# Predictions of a model fitted to DFT for materials that may not exist (not simulated directly)

Task: estimate the ML-DFT (r2SCAN) result for a pair of Al_Fe and Fe_Al antisite defects in Al9BaFe2 in P6/mmm (charge: 0).
Answer: energy to exchange two nearby atoms 2.40 eV

Task: estimate the ML-DFT (r2SCAN) result for a pair of Co_Ta and Ta_Co antisite defects in Co2Ta4Ti in Fd-3m (charge: 0).
Answer: energy to exchange two nearby atoms 1.02 eV

Task: estimate the ML-DFT (r2SCAN) result for a pair of Ga_Sc and Sc_Ga antisite defects in GaO3Sc in Pnma (charge: 0).
Answer: energy to exchange two nearby atoms 1.33 eV

Task: estimate the ML-r2SCAN+rVV10 result for a pair of As_Se and Se_As antisite defects in AsSe2 in C2/m (charge: 0).
Answer: energy to exchange two nearby atoms 0.99 eV

Q: What does ML-r2SCAN+rVV10 give for Au and Se on each other's sites in CuCdAuSiSe2S2 in P21 (charge: 0)?
A: The energy to exchange two nearby atoms is 1.92 eV.

Task: estimate the ML-DFT (r2SCAN) result for a pair of Co_Si and Si_Co antisite defects in Co2Si2Y in I4/mmm (charge: 0).
Answer: energy to exchange two nearby atoms 2.82 eV

Q: What does ML-DFT (r2SCAN) give for a pair of Th_Co and Co_Th antisite defects in Co4Cu2LaPt16Th in R3m (charge: 0)?
A: The energy to exchange two nearby atoms is 1.89 eV.

Task: estimate the ML-DFT (r2SCAN) result for a pair of Hf_Si and Si_Hf antisite defects in HfSi in F-43m (charge: 0).
Answer: energy to exchange two nearby atoms 3.91 eV

Q: What does ML-DFT (r2SCAN) give for a pair of Pd_Ti and Ti_Pd antisite defects in Pd3Ti in Pm-3m (charge: 0)?
A: The energy to exchange two nearby atoms is 1.29 eV.

Q: What does ML-DFT (r2SCAN) give for a pair of Ge_Sc and Sc_Ge antisite defects in GeS5Sc7 in Cmcm (charge: 0)?
A: The energy to exchange two nearby atoms is 4.60 eV.

Task: estimate the ML-r2SCAN+rVV10 result for a pair of P_Se and Se_P antisite defects in PSe2 in C2 (charge: 0).
Answer: energy to exchange two nearby atoms 1.20 eV

Task: estimate the ML-DFT (r2SCAN) result for a pair of In_O and O_In antisite defects in Cs3InO6 in R32 (charge: 0).
Answer: energy to exchange two nearby atoms 3.55 eV

Q: What does ML-DFT (r2SCAN) give for a pair of Y_Sc and Sc_Y antisite defects in NdO6Sc2Y in I-4m2 (charge: 0)?
A: The energy to exchange two nearby atoms is 0.57 eV.

Task: estimate the ML-DFT (r2SCAN) result for a pair of Sn_In and In_Sn antisite defects in InSnY in P-62m (charge: 0).
Answer: energy to exchange two nearby atoms 0.28 eV

Task: estimate the ML-DFT (r2SCAN) result for a pair of Mg_Bi and Bi_Mg antisite defects in Au3BiMg2 in P-3m1 (charge: 0).
Answer: energy to exchange two nearby atoms 0.43 eV

Task: estimate the ML-r2SCAN+rVV10 result for a pair of P_La and La_P antisite defects in ordered LaAs0.25P0.75 in Cmmm (charge: 0).
Answer: energy to exchange two nearby atoms 7.52 eV